Output of a DFT surrogate (not calculations)

According to ML-r2SCAN+U, monoclinic Sr₃Cu₃Re₂Bi₃P₃O₂₅ in P2₁, no. 4 has an electron effective mass of 15.8 m₀. At the ML-r2SCAN+rVV10 level, orthorhombic Cu₄H₆N₄O₂ in Cmcm, no. 63 shows an electron effective mass of 1.43 m₀. At the ML-r²SCAN level, tetragonal AgPdF₆ in I4, no. 79 shows an electron effective mass of 9.2 m₀. According to ML-r²SCAN, hexagonal PbPt₂Al₄O₁₁ in P6₃mc, no. 186 has an electron effective mass of 1.63 m₀. At the ML-r2SCAN+rVV10 level, triclinic ordered Cs₀.₅Rb₁.₅SnTe₃ in P1, no. 1 shows an electron effective mass of 0.95 m₀. According to ML-r2SCAN+U, orthorhombic MoSi₂O₇ in Ima2, no. 46 has an electron effective mass of 8.7 m₀. According to ML-r²SCAN, monoclinic Lu₂ZrO₅ in C2/c, no. 15 has an electron effective mass of 1.13 m₀. According to ML-r²SCAN, rhombohedral Sr₂LaAsO₆ in R-3, no. 148 has an electron effective mass of 0.78 m₀. According to ML-r2SCAN+rVV10, triclinic AgGaBr₃F in P1, no. 1 has an electron effective mass of 0.41 m₀. At the ML-r²SCAN level, monoclinic Fr₃LiF₄ in C2/m, no. 12 shows an electron effective mass of 0.41 m₀. According to ML-r2SCAN+U, orthorhombic SrPdO₃ in Ibam, no. 72 has an electron effective mass of 1.93 m₀. According to ML-r2SCAN+U, Sb4MoO12 in P1 has an electron effective mass of 0.57 m₀.